compound, theory, remark, mass density (ρ) [g cm⁻³]
non-crystalline HfZrBaOx (Hf:Zr:Ba = 68:21:11), ML-r²SCAN+rVV10, a learned potential made the glass, 8.03
amorphous Fe86Al14 oxynitride with 24% N, ML-r²SCAN+rVV10, a learned potential made the glass, 4.94